Properties predicted by machine learning for real and hypothetical materials:

compound, functional, remark, result
amorphous Ta-Pb-O (cation ratio Ta:Pb = 71:29), ML-r2SCAN+rVV10, a learned potential made the glass, Young modulus 62 GPa
Bi(0001) on Si3N4(10−10) (β-silicon nitride structure), ML-r2SCAN+rVV10, this method failed a lab check, W_sep 0.61 J/m2